# Machine-learning estimates for known or invented materials

ML-r2SCAN predicts that Ba$_{2}$Sr$_{2}$Cu$_{3}$HgO$_{8}$ (space group #25) (T = 300 K) has a lattice thermal conductivity of 2.70 W/(m K).
ML-r2SCAN predicts that ThPu$_{2}$N$_{4}$ (space group #63) has a states at the Fermi level of 0.091 per eV per atom.
ML-r2SCAN gives La$_{6}$Hf$_{5}$Al$_{9}$Si$_{10}$ (space group #72) a highest plasma frequency of 2.43 eV.
ML-r²SCAN+rVV10 predicts that Pbca ZnSb(100)/P$\bar{3}$m1 SnSe$_{2}$(0001) has an interface dipole of -0.69 eV.
ML-r2SCAN gives Ba2Mg6Al3 (space group P-62m) a density of 2.58 g/cm³.
ML-r2SCAN gives AlInGa4P6 (space group #2) (T/K = 300) an isochoric heat capacity of 1.71 MJ/(m³ K).
ML-r2SCAN predicts that CsBaGaF6 (space group P-31c) has an electron polaron binding of 185 meV.
ML-HSE06 gives Y$_{3}$TiO$_{5}$(OH)$_{3}$ (space group #11) a reflectance below the gap of 0.087.
ML-r2SCAN predicts that TbBSe$_{3}$ (space group #33) has a strongest infrared line's intensity of 414 km/mol.
ML-r²SCAN+rVV10 shifted to the HSE06 gap predicts that Pb9H7ClO2 (space group Pnma) has a refractive index at long wavelengths of 2.90.
ML-r2SCAN gives Al$_{4}$InAg$_{2}$Pd (space group #166) a Debye temperature of 258 K.
ML-r²SCAN+U predicts that Rb$_{3}$CeNb$_{2}$O$_{8}$ (space group #73) has an estimated gap slope with log volume of 2.95 eV.
ML-r2SCAN predicts that Ti$_{3}$Mn$_{3}$Ga$_{4}$ (space group #38) has a spin polarisation of current of 25 %.
ML-r2SCAN gives Mg$_{4}$Mn$_{2}$CoAl (space group #166) a magnetisation of 0.588 T.
ML-r2SCAN gives CsAuGe (space group #186) an elastic constant (C13) of 14 GPa.
ML-r²SCAN+rVV10 shifted to the HSE06 gap predicts that Y(HCO$_{2}$)$_{3}$ (space group #167) has a Abbe number of 53.6.
ML-r²SCAN+U gives Fe$_{2}$(SO$_{4}$)(OH)$_{2}$ (space group #15) (T = 300 K) a median free path (heat carriers) of 14.1 nm.
ML-r²SCAN with HSE06 band edges predicts that a missing phosphorus atom in GaP (space group #216) (Δμ at the growth limit of lowest defect ΔH$_{f}$) (remark: further charges may be stable) has a formation energy with Fermi level at valence band top (charge +2) of 1.77 eV.
ML-r2SCAN gives Y$_{3}$Hf$_{14}$Sc$_{3}$Co$_{2}$N$_{18}$ (space group #166) a spin polarisation at Fermi level of -9 %.
ML-r²SCAN+rVV10 gives BaScAg$_{2}$Sb$_{2}$ (space group #164) an interband ε2 (5 eV) of 7.12.
ML-r²SCAN+rVV10 gives P4$_{2}$/mnm CrO$_{2}$(101)/C2/m TiO(20$\bar{1}$) a shortest distance across of 1.84 Å.
ML-r2SCAN predicts that Co$_{2}$WBa (space group #123) has an absorption of a small sphere in water (400 to 700 nm) of 13.0 μm²/μm³.
ML-r2SCAN predicts that Sr$_{2}$Au$_{2}$Ga (space group #60) has a states at Fermi level of 0.544 per eV per atom.
ML-r²SCAN+rVV10 gives glassy 30.7Y$_{2}$O$_{3}$·45.8ZrO$_{2}$·23.5TiO$_{2}$ (remark: a learned potential made the glass) a mean coordination of the cations of 6.38.